formula & theory & remark & result \\
\hline
Pr₂O₂S(0001) with an YOF(0001) overlayer & ML-r2SCAN+rVV10 with HSE06 band edges & 4f levels left out & valence band offset of YOF with respect to Pr₂O₂S -1.37 eV \\
SnO₂(100) with a Cs₂S(001) overlayer & ML-r2SCAN+rVV10 with HSE06 band edges & - & valence band offset of Cs₂S with respect to SnO₂ 2.83 eV \\
TlAlF₄(001) with a Sb₂Te₂Se(0001) overlayer & ML-r2SCAN+rVV10 with HSE06 band edges & - & valence band offset of Sb₂Te₂Se with respect to TlAlF₄ 2.16 eV \\
BaZrO₃(110) with a SrTiO₃(100) overlayer & ML-r2SCAN+rVV10 with HSE06 band edges & - & valence band offset of SrTiO₃ with respect to BaZrO₃ 0.26 eV \\